# ML estimates for possibly hypothetical materials (not calculations)

ML-r2SCAN run on Sr2SiO4 (space group Pnma), neutral Sr vacancy, Sr-rich finished: formation energy = 10.04 eV
ML-r2SCAN run on Zn5In2Cu4Pd3 (space group P-31m), neutral Pd vacancy, Pd-rich finished: formation energy = 1.16 eV
ML-r2SCAN run on brownmillerite Al2Ca2O5, neutral Ca monovacancy (V_Ca), Ca-rich limit finished: formation energy = 8.81 eV
ML-r2SCAN run on C10H11BrO (space group P21, no. 4), neutral O monovacancy (V_O), O-rich limit finished: formation energy = 2.89 eV
ML-r2SCAN run on TaTiAlN2 (tantalum titanium aluminum nitride) (space group P3m1, no. 156), neutral Al monovacancy (V_Al), Al-rich limit finished: formation energy = 0.71 eV
ML-r2SCAN run on W3PaN (tungsten protactinium nitride) (space group Pm-3m, no. 221), neutral W monovacancy (V_W), W-rich limit finished: formation energy = 1.36 eV
ML-r2SCAN run on Ba6Y5Pa5Hg4O30 (space group P-1), neutral Pa vacancy, Pa-rich finished: formation energy = 15.05 eV
ML-r2SCAN run on BaMgPd2O6 (barium magnesium palladium oxide) (space group P-31m, no. 162), neutral Pd monovacancy (V_Pd), Pd-rich limit finished: formation energy = 5.50 eV